At the ML-r²SCAN+rVV10 level, hafnium silicon tantalum oxide glass (Si/(Hf+Si+Ta) = 0.17, Ta/(Hf+Si+Ta) = 0.14) (remark: a learned potential made the glass) shows a dens. of 7.97 g/cm³.